Estimates, from a fitted model

Columns: ML-estimated bandgap [eV]; ML-estimated bulk modulus [GPa]; ML-estimated relative permittivity; ML-estimated highest phonon frequency [cm⁻¹]
Si3P4 (P63/m, #176) = 1.28 64 13 544
LuDy3S6 = 2.17 81 17 340
Ni2NbN3 = 1.07 218 24 736
SnBi2O4 = 2.22 75 58 632
IrGe0.99Mo0.01O4 = 1.33 266 15 835
EuLaO3 = 3.63 127 24 541
Sc0.69V0.31N0.81O0.16 = 1.13 188 22 696
Si0.3Ge0.7C = 2.68 203 10 873
FeV2LiO7 = 1.75 72 14 941
Eu3GeTe = 0.69 36.6 17 159
Ta0.94Nb0.06AgSe3 = 0.46 74 44 246
CaC3O6 = 4.88 49.2 5.3 1795
CaBaSeF = 2.83 50.0 10 253
Ge0.99Sn0.01O2 = 4.66 116 10 911
Ga0.5In1.5S3 = 2.55 46.2 12 389
LiTiTl0.05Cu2.95S4 = 2.19 54 7.9 463